Estimates for ideal, clean interfaces

Calculations on the iridium oxide (101)/zinc(0001) interface with ML-r2SCAN+rVV10 yield a work per unit area to separate the interface into two free surfaces of 1.93 J/m^2.

Calculations on the rhodium(110)/copper(110) interface with ML-r2SCAN+rVV10 yield a work per unit area to separate the interface into two free surfaces of 4.06 J/m^2.

With ML-r2SCAN+rVV10, we obtain for thallium(0001)/PtCoO$_{2}$(01$\bar{1}$2) (remark: this method has passed no lab check, and failed one on pairs that react) a reversible work per unit area to separate the interface into two free surfaces of 1.31 J/m^2.

With ML-r2SCAN+rVV10, we obtain for the Ti$_{2}$AlC(0001)/CsS(010) interface (remark: this method failed a lab check: work of separation) a work per unit area to separate the interface into two free surfaces of 1.65 J/m^2.

With ML-r2SCAN+rVV10, we obtain for Pnnm PtGe2(010) on P63/mmc RhTe(10-10) a work per unit area to separate the interface into two free surfaces of 1.74 J/m^2.

Calculations on aluminum(111)/hafnium nitride (110) with ML-r2SCAN+rVV10 (remark: this method has passed no lab check, and failed one on pairs that react) yield a reversible work per unit area to separate the interface into two free surfaces of 3.23 J/m^2.

Calculations on the Nb$_{5}$Se$_{4}$(110)/hexagonal niobium nitride (10$\bar{1}$0) interface with ML-r2SCAN+rVV10 yield a work per unit area to separate the interface into two free surfaces of 1.13 J/m^2.

With ML-r2SCAN+rVV10, we obtain for Pnma Ni2Si(100) on P42/mnm ZnF2(101) (remark: this method failed a lab check: work of separation) a work per unit area to separate the interface into two free surfaces of 1.02 J/m^2.

Calculations on the TiIr$_{3}$(100)/ZrRh$_{3}$(100) interface with ML-r2SCAN+rVV10 yield a work per unit area to separate the interface into two free surfaces of 6.6 J/m^2.

Calculations on the beryllium(10$\bar{1}$1)/platinum(100) interface with ML-r2SCAN+rVV10 yield a work per unit area to separate the interface into two free surfaces of 5.42 J/m^2.

Calculations on P63/mmc Na3P(0001) on Pnma Sr2Si(010) with ML-r2SCAN+rVV10 yield a work per unit area to separate the interface into two free surfaces of 0.91 J/m^2.

Calculations on the NdGa$_{2}$(10$\bar{1}$1)/monoclinic gallium oxide (100) interface with ML-r2SCAN+rVV10 (remark: this method failed a lab check: work of separation) yield a work per unit area to separate the interface into two free surfaces of 1.11 J/m^2.